Predictions of a model fitted to DFT for known or invented materials

With ML-r²SCAN, we obtain for As19Si18Te63 glass (remark: a learned potential made the glass) a static dielectric constant ε0 of 16.5. Calculations on Ge27As33Sb6W34 glass with ML-r²SCAN (remark: a learned potential made the glass) yield a static dielectric constant ε0 of 19.4. With ML-r²SCAN, we obtain for Si0.7Y0.3O1.064N0.524 glass (remark: a learned potential made the glass) a static dielectric constant ε0 of 10.0. Calculations on Si0.63Sr0.33Al0.04O0.66N0.66 glass with ML-r²SCAN (remark: a learned potential made the glass) yield a static dielectric constant ε0 of 9.9. With ML-r²SCAN, we obtain for P61S39 glass (remark: a learned potential made the glass) a static dielectric constant ε0 of 7.25. Calculations on amorphous Zr69Ti31 oxynitride with 50% N with ML-r²SCAN (remark: a learned potential made the glass) yield a static dielectric constant ε0 of 31.4. Calculations on Hf0.79Al0.21O0.285N1.073 glass with ML-r²SCAN (remark: a learned potential made the glass) yield a static dielectric constant ε0 of 23.3. With ML-r²SCAN, we obtain for 67.5TiO2-23.2La2O3-9.3Nb2O5 glass (mol%) (remark: a learned potential made the glass) a static dielectric constant ε0 of 26.1.